Crystal, Method, Remark, ρ [g/cm^3]
amorphous Sb oxynitride with 41% N, ML-r2SCAN+rVV10, a learned potential made the glass, 5.69
a-Ge16As12Se33S39, ML-r2SCAN+rVV10, a learned potential made the glass, 3.39
amorphous W oxynitride with 8% N, ML-r2SCAN+rVV10, a learned potential made the glass, 5.70
amorphous 64.9SiO2–22.3B2O3–12.8P2O5 (mol%), ML-r2SCAN+rVV10, a learned potential made the glass, 2.17
amorphous 67Ta2O5–23B2O3–10P2O5 (mol%), ML-r2SCAN+rVV10, a learned potential made the glass, 5.96
Ni67Sb14B15La4 amorphous alloy, ML-DFT-r2SCAN, a learned potential made the glass, 8.27
a-Si0.41Al0.38Zr0.21O1.551N0.172, ML-r2SCAN+rVV10, a learned potential made the glass, 3.34
amorphous Si20As33Te27Se20, ML-r2SCAN+rVV10, a learned potential made the glass, 4.30